# ML estimates

Pb4Ra2SSe3Te2 [P-3m1] by ML-r2SCAN+rVV10 => density 7.51 g/cm³